Estimates from a network trained on simulations for possibly hypothetical materials

BaAg2GeSe4 (I222), As on Se's site, in the growth that favours it most by ML-r2SCAN+rVV10 with HSE06 band edges (remark: further charges may be stable) -> formation energy (charge 0, Fermi level at VBM) 1.1 eV